According to ML-HSE06, V_O in ScPO₄ (Cmcm) (remark: further charges may be stable) has a charge-state transition level (0/+1) referenced to the VBM of 2.3 eV.
At the ML-r2SCAN+rVV10 level, HfY₄As₅ (I4/mmm) shows a ΔE_f of -1.7 eV per atom.
According to ML-HSE06, GdTl₂P₂S₇ (C2/m) has an estimated energy band gap of 3.0 eV.
According to ML-r2SCAN, neutral V_Bi in TaBiSrO₆ (P3̄1c) (Bi-rich) has a ΔE_f of 7.3 eV.